# Machine-learning estimates for materials that may not exist

According to an ML model of a dielectric-dependent hybrid + spin-orbit coupling, the junction between Ca0.5Pb0.5Zr0.5Hf0.5O3 and lead zirconate, (001) orientation, at the in-plane lattice constant of Ba0.5Sr0.5ZrO3 (remark: this method failed a lab check) has a ΔE_v (Ca0.5Pb0.5Zr0.5Hf0.5O3 relative to PbZrO3) of 0.09 eV.
At the ML model of a dielectric-dependent hybrid + spin-orbit coupling level, PbZr0.25Sn0.75O3/K0.5Na0.5Ta0.25Nb0.75O3 on GdScO3(001) (remark: this method failed a lab check) shows a ΔE_v (PbZr0.25Sn0.75O3 relative to K0.5Na0.5Ta0.25Nb0.75O3) of 0.59 eV.
At the ML model of a dielectric-dependent hybrid + spin-orbit coupling level, BaTiO3/YIn0.75Lu0.25O3 on PbZr0.5Hf0.5O3(001) (remark: this method failed a lab check) shows a ΔE_v (BaTiO3 relative to YIn0.75Lu0.25O3) of 0.29 eV.
At the ML model of a dielectric-dependent hybrid + spin-orbit coupling level, LaSc0.25Y0.75O3/NaTaO3 on BiSc0.25In0.75O3(001) (remark: this method failed a lab check) shows a ΔE_v (LaSc0.25Y0.75O3 relative to NaTaO3) of -0.10 eV.